Surrogate-model predictions

Formula  Functional  Remark  Work of interfacial separation [J/m2]
NbP(001) [I4₁md]/InP(110) [F-43m] junction  ML-r2SCAN+rVV10  this method failed a lab check: work of separation  2.8
Cmmm Ta5B6(010) on C2/m Y2Si2O7(110)  ML-r2SCAN+rVV10  this method failed a lab check: work of separation  1.5
ZrRh₃(111) [Pm-3m]/Ni₂B(110) [I4/mcm] junction  ML-r2SCAN+rVV10  -  4.3
Pm-3m NbRh3(100) on Pnma SrRuO3(010)  ML-r2SCAN+rVV10  -  4.6
InTe(110) [Fm-3m]/SrBi₂O₄(100) [C2/m] junction  ML-r2SCAN+rVV10  this method failed a lab check: work of separation  0.3
PtSn(10-10) [P6₃/mmc]/PdSi(011) [Pnma] junction  ML-r2SCAN+rVV10  -  2.3
Cu₃TaS₄(110) [P-43m]/LaFeO₃(100) [Pnma] junction  ML-r2SCAN+rVV10  -  1.1
Os(0001) [P6₃/mmc]/TaO₂(110) [P4₂/mnm] junction  ML-r2SCAN+rVV10  -  2.4
Im-3m Nb(111) on Pm-3m ScF3(110)  ML-r2SCAN+rVV10  this method failed a lab check: work of separation  1.2
Rh(100) [Fm-3m]/Zr₂Ni(110) [I4/mcm] junction  ML-r2SCAN+rVV10  -  5.6
P63/mmc Zr2InN(10-10) on P-3m1 SnSe2(0001)  ML-r2SCAN+rVV10  this method failed a lab check: work of separation  1.6
Zr₅Al₃C(0001) [P6₃/mcm]/MoC(10-10) [P-6m2] junction  ML-r2SCAN+rVV10  -  4.4
Ti₂InN(0001) [P6₃/mmc]/Nb₂Se₉(010) [P-1] junction  ML-r2SCAN+rVV10  this method failed a lab check: work of separation  3.6
Cs₂HgO₂(001) [I4/mmm]/LaBO₃(101) [Pnma] junction  ML-r2SCAN+rVV10  -  0.5
TiSe(10-10) [P6₃/mmc]/ZrSe₂(0001) [P-3m1] junction  ML-r2SCAN+rVV10  this method failed a lab check: work of separation  0.3
Nd(0001) [P6₃/mmc]/CeO₂(111) [Fm-3m] junction  ML-r2SCAN+rVV10  this method failed a lab check: work of separation  2.6